According to ML-DFT-r2SCAN, ZnTaRh₂ (P6₃/mmc, #194) has a cohesive energy with SOC of 5.38 eV/atom.
At the ML-DFT-r2SCAN level, Mn₂Ge₂IrRh (P1̄, #2) shows a cohesive energy with SOC of 4.69 eV/atom.
At the ML-DFT-r2SCAN level, GaPt₂SrGe (I4mm, #107) shows a cohesive energy with SOC of 4.55 eV/atom.
According to ML-DFT-r2SCAN, Sc3Rh2Al4 (P-6) has a cohesive energy with SOC of 4.90 eV/atom.
According to ML-DFT-r2SCAN, PtAs₂ (P1̄, #2) has a cohesive energy with SOC of 4.15 eV/atom.
At the ML-DFT-r2SCAN level, ZnAgMgCa (F4̄3m, #216) shows a cohesive energy with SOC of 2.24 eV/atom.
At the ML-r²SCAN+rVV10 level, Bi₃SnCs₂Rb (Immm, #71) shows a cohesive energy with SOC of 2.11 eV/atom.
At the ML-DFT-r2SCAN level, MoNbO₅ (P1, #1) shows a cohesive energy with SOC of 6.18 eV/atom.
At the ML-r²SCAN+rVV10 level, Pb₁₅Bi₅Cd₄La₁₂ (C2, #5) shows a cohesive energy with SOC of 3.46 eV/atom.
According to ML-DFT-r2SCAN, Pd3InSb2 (P21/m) has a cohesive energy with SOC of 3.74 eV/atom.
At the ML-DFT-r2SCAN level, Au₇Pt₄Pd₂Cu₇ (I4/mmm, #139) shows a cohesive energy with SOC of 4.16 eV/atom.
According to ML-r²SCAN+rVV10, CdNa₂Cs₂Sb₂ (R3̄m, #166) has a cohesive energy with SOC of 1.99 eV/atom.
According to ML-DFT-r2SCAN, Ga₂Ir₄CoMn (P4/mmm, #123) has a cohesive energy with SOC of 5.20 eV/atom.
At the ML-DFT-r2SCAN level, Ge₃AuO (P6̄2m, #189) shows a cohesive energy with SOC of 3.76 eV/atom.
At the ML-DFT-r2SCAN level, AlRuLiSi (P4mm, #99) shows a cohesive energy with SOC of 4.46 eV/atom.
According to ML-DFT-r2SCAN, MgPtNi₂ (I4̄m2, #119) has a cohesive energy with SOC of 4.32 eV/atom.
At the ML-DFT-r2SCAN level, SnRuFeV (P1̄, #2) shows a cohesive energy with SOC of 4.71 eV/atom.
According to ML-DFT-r2SCAN, Pt₃GaCd₂Ba (I4/mmm, #139) has a cohesive energy with SOC of 3.82 eV/atom.
At the ML-DFT-r2SCAN level, La3Al2SiGePt4 (P-4m2) shows a cohesive energy with SOC of 5.51 eV/atom.
At the ML-r²SCAN+rVV10 level, Sn₃MgO₄ (P4/mmm, #123) shows a cohesive energy with SOC of 4.52 eV/atom.
According to ML-DFT-r2SCAN, ReSeS (F4̄3m, #216) has a cohesive energy with SOC of 4.83 eV/atom.
According to ML-DFT-r2SCAN, La3PtAl3Sn2 (P-62m) has a cohesive energy with SOC of 4.58 eV/atom.
At the ML-DFT-r2SCAN level, AlRhMg₄Ge₂ (P6̄m2, #187) shows a cohesive energy with SOC of 3.29 eV/atom.
According to ML-DFT-r2SCAN, ScBa₂SbO₆ (I4/m, #87) has a cohesive energy with SOC of 5.72 eV/atom.
According to ML-DFT-r2SCAN, Sn₇Pt₃La₃ (Amm2, #38) has a cohesive energy with SOC of 4.60 eV/atom.
At the ML-r²SCAN+rVV10 level, Bi₂AgAu (P3̄m1, #164) shows a cohesive energy with SOC of 2.71 eV/atom.
According to ML-DFT-r2SCAN, Sr₂PtCa₃ (Cmmm, #65) has a cohesive energy with SOC of 2.88 eV/atom.
According to ML-DFT-r2SCAN, C15H17NO5S2 (P21) has a cohesive energy with SOC of 4.71 eV/atom.
At the ML-DFT-r2SCAN level, PdYbSb (P6₃/mmc, #194) shows a cohesive energy with SOC of 3.97 eV/atom.
At the ML-r²SCAN+rVV10 level, GdKSe₂ (R3̄m, #166) shows a cohesive energy with SOC of 4.60 eV/atom.
At the ML-r²SCAN+rVV10 level, NH₄AuI₃ (Pmc2₁, #26) shows a cohesive energy with SOC of 2.75 eV/atom.
At the ML-r²SCAN+rVV10 level, YPbKBr₆ (P3̄1c, #163) shows a cohesive energy with SOC of 3.37 eV/atom.